Output of a DFT surrogate for materials that may not exist (not first-principles results)

## Cu2Hg3SiS6 (P212121)
ML-HSE06 hybrid DFT results
electronic polarizability: 40.9 Å³ per formula unit

## V₂SiO₆ (No. 5)
ML-r2SCAN+U and HSE06 results
infrared intensity I_IR of the strongest IR-active phonon: 2001 km/mol

## Y3P2Se (P-3m1)
ML-r2SCAN meta-GGA results
interband contribution to ε_2 at 5 eV: 8.6

## In₃Ni₄₀Sn₆Pd₁₂C₂ (No. 12)
ML-r2SCAN meta-GGA results
imaginary dielectric function ε_2(633 nm): 19.6

## CaBaSi (No. 63)
ML-r2SCAN+rVV10 results
calculated density: 3.18 g/cc

## I41md NbAs(001) on R-3m SrCN2(01-12)
ML-r2SCAN+rVV10 results
minimum distance across the interface d_min: 2.18 angstrom

## Ce(SO₄)(OH) (No. 14)
ML-r2SCAN+U shifted to the HSE06 gap results
n_∞: 1.68

## (101̄2)-oriented Cd₈Se₇S surface (No. 194)
ML-r2SCAN+rVV10 results
tensile surface stress τ averaged over in-plane directions: 0.26 N/m

## CuRhPtSn (No. 216)
ML-r2SCAN meta-GGA results
ρλ: 8.9 ×10⁻¹⁶ Ω m²

## UNiIr₂ (No. 123)
ML-r2SCAN meta-GGA results
interband contribution to ε_2 at 1.5 eV: 37.4

## La₃Ni₃Sn₃Te₃Pd₂S (No. 123)
ML-DFT (PBEsol) results
atomic volume: 22.0 Å³/atom

## Y₂Pt₂Au (No. 187)
ML-r2SCAN meta-GGA results
localised surface plasmon Q factor (−ε_1/ε_2) for 633 nm light: 0.13

## MgNi5Ga7 (Imm2)
ML-r2SCAN meta-GGA results
average sound speed v_avg: 3.23 km/s

## fcc Ni (100) on a rhombohedral CaGa₂As₂ (101̄4) substrate
ML-r2SCAN+rVV10 with HSE06 band edges results
remark: this method failed a lab check
E_F − E_v at the interface: -0.28 eV

## CrNi₅N₆ (No. 71)
ML-r2SCAN meta-GGA results
spin polarisation of the current: 13 %

## FeZn₅As (No. 123)
ML-r2SCAN meta-GGA results
13 component of the elastic stiffness tensor in Voigt notation: 61 GPa